Properties predicted by machine learning for possibly hypothetical materials (not calculations)

interface between Ag(001) and molybdite-structured MoO$_{3}$(100)
functional: ML-r2SCAN+rVV10
remark: this method failed a lab check
work of separation: 0.79 J/m²

Ba$_{2}$TaPt$_{4}$Sb$_{3}$ (P$\bar{4}$m2, #115)
functional: ML-r2SCAN
plasma frequency: 2.81 eV

LiEr$_{3}$Ni$_{2}$ (Cmmm, #65), neutral Er vacancy (VEr), Er-rich
functional: ML-r2SCAN
formation energy: 2.11 eV

BaAu$_{2}$SnS$_{4}$ (Pban, #50)
functional: ML-HSE06+D3
formation energy: -0.83 eV/atom

Sc8P3OS3 (P2)
functional: ML-r2SCAN
bulk modulus: 102 GPa

InAlP (In fraction 0.5625)/ZnSe heterostructure, (110) orientation, at the in-plane lattice constant of GaAs
functional: ML-HSE06 with spin–orbit coupling
remark: this method failed a lab check
hole barrier from the first layer into the second: 0.32 eV

rhombohedral LaAlO$_{3}$(01$\bar{1}$2)/CsF(100) junction
functional: ML-r2SCAN+rVV10 with HSE06 band edges
valence offset (film less substrate): 3.11 eV

MoCoZn$_{2}$ (P4mm, #99)
functional: ML-r2SCAN
estimated band gap: 0.00 eV

Ca$_{2}$CoGa$_{4}$Sn$_{2}$ (I4/mmm, #139)
functional: ML-r2SCAN
resistivity at 300 K: 36.6 μΩ cm

LiAlSi$_{2}$P$_{4}$ (I$\bar{4}$2m, #121), temperature: 300
functional: ML-r2SCAN+rVV10
mean lattice thermal conductivity with one isotope of each element at 300 K by the Boltzmann equation in r2SCAN: 46 W/(m K)

SrSe$_{3}$ (Pc, #7)
functional: ML-r2SCAN+rVV10
formation energy: -1.13 eV/atom

Mg$_{5}$ZnCrIn$_{3}$S$_{12}$ (C2/c, #15)
functional: ML-HSE06
estimated band gap: 2.50 eV

P-3m1 Ta2C(0001) on P63mc AlN(11-20)
functional: ML-r2SCAN+rVV10 with HSE06 band edges
remark: this method failed a lab check
electron barrier: 2.32 eV

HfNb2Fe4Co (R3m), (11-20) surface
functional: ML-r2SCAN
surface energy: 2.62 J/m2

Cd$_{3}$Ta/amorphous SiO$_{2}$ interface
functional: ML-r2SCAN
remark: a learned potential made the glass; this method failed a lab check
effective work function: 3.79 eV

Ca$_{0.5}$Pb$_{0.5}$HfO$_{3}$/Ba$_{0.5}$Sr$_{0.5}$Zr$_{0.75}$Sn$_{0.25}$O$_{3}$ heterostructure, (001) orientation, at the in-plane lattice constant of Ba$_{0.5}$Ca$_{0.5}$ZrO$_{3}$
functional: an ML model of a dielectric-dependent hybrid with spin–orbit coupling
remark: this method failed a lab check
electron barrier from the first layer into the second: 0.14 eV